Calculated results with some random noise added

* rutile GeO2 (P42/mnm, No. 136), pair made of F incorporated on the O sublattice and a vacancy on the Ge sublattice: approximate HSE (remark: F_O–v_Ge(+2) can rearrange into a lower defect; the host may rearrange around F_O–v_Ge(+2); a lower state of F_O–v_Ge(+2) may be missing; F_O–v_Ge(+1) can rearrange into a lower defect; the host may rearrange around F_O–v_Ge(+1); F_O–v_Ge can rearrange into a lower defect) transition level above valence band (+2/+1) 0.47 eV
* θ-Al2O3 (C2/m, No. 12), Cu diffusing interstitially, charge state +1: approximate r²SCAN migration barrier (along [0 1 0]) 0.07 eV
* beta-Si3N4 (P63/m, No. 176), pair made of Hf incorporated on the Si sublattice and Si on the N site: approximate HSE (remark: Hf_Si–Si_N(+3) may not be converged) binding energy (positive if they attract) (Hf_Si(0) + Si_N(+2) + h⁺ → Hf_Si–Si_N(+3)) 2.74 eV
* bixbyite In2O3 (Ia-3, No. 206), W diffusing interstitially, charge state +4: approximate HSE (remark: In r2SCAN a form with the displaced host atom further from the guest, or the host further rearranged, lies up to 1.2 eV below the lowest compact form; If the spin changes on the way, to 2 unpaired electrons, the barrier in r2SCAN could be as low as 1.58 eV; If the spin changes on the way, to 2 unpaired electrons, the barrier in HSE06 could be as low as 1.50 eV) migration barrier (in all three dimensions) 2.04 eV
* ZrSiO4 (I41/amd), B migration by the interstitial mechanism, zircon-type, charge -1: approximate r²SCAN migration barrier (in all three dimensions) 0.8 eV
* c-Si, pair made of a substitutional Au impurity and a substitutional P impurity: approximate HSE (remark: at or just beyond a band edge in HSE06) transition level above valence band (-1/-2) 1.49 eV
* β-Ga2O3, pair made of C incorporated on the O sublattice and Fe incorporated on the Ga sublattice: approximate HSE transition level above valence band (-1/-2) 4.67 eV
* 4H-SiC (P63mc), vacancy of Si next to interstitial F: approximate HSE (remark: v_Si–F_i can rearrange into a lower defect; v_Si can rearrange into a lower defect) binding energy (positive if they attract) (between neutral defects) 5.55 eV
* zinc-blende ZnS (F-43m, No. 216), pair made of Ag incorporated on the Zn sublattice and Na incorporated on the Zn sublattice: approximate HSE binding energy (positive if they attract) (Ag_Zn(+1) + Na_Zn(-1) → Ag_Zn–Na_Zn(0)) 0.96 eV
* zinc-blende ZnTe (F-43m, No. 216), Co diffusing interstitially, charge state +1, unpaired electrons: 2: approximate r²SCAN (remark: The search reached its limit of time before it had tried every likely hop, so a lower path is likelier than usual) migration barrier (in all three dimensions) 0.36 eV
* bixbyite Sc2O3 (Ia-3, No. 206), Cr diffusing interstitially, charge state +3, unpaired electrons: 3: approximate r²SCAN (remark: r2SCAN's barrier changed by -0.40 eV from the smaller supercell to the larger, so it may not be converged in the cell's size) migration barrier (in all three dimensions) 2.47 eV
* B4 ZnO, pair made of a vacancy on the O sublattice and a vacancy on the O sublattice: approximate HSE binding energy (positive if they attract) (v_O(0) + v_O(0) → v_O–v_O(0)) 0.15 eV
* monoclinic HfO2 (P21/c, No. 14), pair made of In incorporated on the Hf sublattice and Nb incorporated on the Hf sublattice: approximate HSE transition level below conduction band (+1/0) 5.22 eV
* diamond-cubic Ge (Fd-3m, No. 227), pair made of a substitutional Bi impurity and O at an interstitial site: approximate HSE (remark: the host may rearrange around Bi_Ge–O_i(-1)) binding energy (positive if they attract) (Bi_Ge(+1) + O_i(0) + 2 e⁻ → Bi_Ge–O_i(-1)) 0.24 eV
* zinc-blende GaP, pair made of Zn incorporated on the Ga sublattice and a vacancy on the Ga sublattice: approximate HSE (remark: Zn_Ga–v_Ga can rearrange into a lower defect; v_Ga can rearrange into a lower defect) binding energy (positive if they attract) (Zn_Ga(-1) + v_Ga(-3) → Zn_Ga–v_Ga(-4)) -1.15 eV
* wurtzite GaN (P63mc, No. 186), pair made of a vacancy on the Ga sublattice and F at an interstitial site: approximate HSE (remark: v_Ga–F_i(0) can rearrange into a lower defect; v_Ga–F_i can rearrange into a lower defect) transition level above valence band (0/-1) 1.76 eV
* wurtzite AlN (P63mc, No. 186), pair made of Mg incorporated on the Al sublattice and a vacancy on the Al sublattice: approximate HSE (remark: Mg_Al–v_Al can rearrange into a lower defect; v_Al can rearrange into a lower defect) binding energy (positive if they attract) (Mg_Al(-1) + v_Al(+1) → Mg_Al–v_Al(0)) 0.49 eV
* diamond-cubic C (Fd-3m, No. 227), Ge diffusing interstitially, charge state +2: approximate r²SCAN migration barrier (in all three dimensions) 5.11 eV
* anatase TiO2 (I41/amd), Y on Ti's site next to Y on Ti's site: approximate HSE (remark: the host may rearrange around Y_Ti–Y_Ti(+2); the host may rearrange around Y_Ti(+1)) binding energy (positive if they attract) (Y_Ti(+1) + Y_Ti(+1) → Y_Ti–Y_Ti(+2)) 0.28 eV
* monoclinic ZrO2 (P21/c, No. 14), Sb diffusing interstitially, charge state -1: approximate HSE migration barrier (within the (1 0 0) plane) 1.19 eV
* MgO (Fm-3m), Sb migration by the interstitial mechanism, rock-salt, charge -1: approximate r²SCAN migration barrier (in all three dimensions) 0.64 eV
* bulk 2H-WS2 (P63/mmc, No. 194), Ta diffusing interstitially, charge state 0, unpaired electrons: 5: approximate r²SCAN (remark: If the spin changes on the way, to 1 unpaired electrons, the barrier in r2SCAN could be as low as 1.19 eV; If the spin changes on the way, to 1 unpaired electrons, the barrier in HSE06 could be as low as 1.63 eV; If the spin changes on the way, to 3 unpaired electrons, the barrier in r2SCAN could be as low as 1.25 eV; If the spin changes on the way, to 3 unpaired electrons, the barrier in HSE06 could be as low as 1.65 eV) migration barrier (within the (0 0 1) plane) 2.21 eV
* CdTe (F-43m), H migration by the interstitial mechanism, zinc-blende, charge -1: approximate r²SCAN migration barrier (in all three dimensions) 0.99 eV
* zinc-blende GaAs (F-43m, No. 216), pair made of Be incorporated on the Ga sublattice and Si incorporated on the As sublattice: approximate HSE transition level above valence band (-1/-2) 0.7 eV